ML estimates for known or invented materials (not first-principles results)

The Be_Nb + Nb_Be antisite pair in Nb2BeC (#194) (charge: 0) was studied in ML-DFT (r2SCAN), where its site-exchange energy for two neighboring atoms equals 3.56 eV.
Within ML-DFT (r2SCAN), pyrochlore manganese pyroantimonate is found to have a predicted VBM–CBM gap of 0.33 eV.
Within ML-r2SCAN+rVV10, single-layer GaSe in contact with VN(100) is found to have an unrelaxed work of separation W_sep of 0.44 J m⁻².
Within ML-DFT (r2SCAN), LaNi12 (#166) (remark: without LO-TO splitting) is found to have a top zone-centre optical mode of 324 1/cm.
Fm-3m TiN(100) on I-42m Cu2CdGeTe4(110) was studied in ML-r2SCAN+rVV10 with HSE06 band edges (remark: this method failed a lab check), where its n-type SBH equals 0.21 eV.
BaPd4Si4 (I4/m) was studied in ML-DFT (r2SCAN), where its shear modulus of elasticity equals 41.6 GPa.
Zr3Os on amorphous ZrO2 with 2 O/nm² between them was studied in ML-DFT (r2SCAN) (remark: a learned potential made the glass), where its unrelaxed work of separation equals 4.10 J m⁻².
Within ML-DFT (r2SCAN), a neutral missing Mg atom (VMg) in Mg5Si3P10 (#131) (magnesium-rich environment) is found to have a ΔE_f of 3.35 eV.
Within ML-DFT (r2SCAN), Ti4Ir2Pd (#166) is found to have a free-carrier plasma frequency of 3.40 eV.
LaYAl7Ga7N16 (#115) (temp. 300 K) was studied in ML-DFT (r2SCAN), where its k_L (no isotope scattering) equals 33 W/mK.
amorphous Ta61Y31Ge8 oxide was studied in ML-DFT (r2SCAN) (remark: a learned potential made the glass), where its form. energy equals -3.08 eV/atom.
The (0001) facet of SmNiAs (#187) was studied in ML-DFT (r2SCAN), where its vacuum work function equals 2.31 eV.
bcc W(100)/chalcopyrite CuBS2(110) was studied in ML-r2SCAN+rVV10 with HSE06 band edges (remark: this method failed a lab check), where its n-type SBH equals 1.34 eV.
Sr3ZrV2O9 (C2) was studied in ML-r2SCAN+U and HSE06, where its high-frequency dielectric constant equals 4.95.
Within ML-r2SCAN+rVV10 with HSE06 band edges, F-43m AlP(110) on F-43m CdSe(111)A is found to have a ΔE_v (AlP relative to CdSe) of -0.06 eV.
K2Rb2SnPbCl12 (#4) (temp. 300 K) was studied in ML-r2SCAN+rVV10, where its k_L (no isotope scattering) equals 0.34 W/mK.